Estimated by a model fitted to DFT

When a C interstitial paired with a Fe interstitial in monoclinic HfO2 is calculated with ML-estimated HSE06 (remark: shallow levels aren't counted), the thermodynamic charge transition level (+1/0) from the valence band is 3 eV.